Machine-learning estimates, not calculations

{"formula": "2H-AlN", "case": "B on Al's site next to interstitial Mn", "xc": "ML-estimated HSE06", "remark": "shallow levels aren't counted", "0/-1 level relative to the VBM [eV]": 5.33}
{"formula": "monoclinic HfO2", "case": "Re_Hf-Sn_Hf complex", "xc": "ML-estimated HSE06", "remark": "shallow levels aren't counted", "ε(+1/0) referenced to the valence band edge [eV]": 3.77}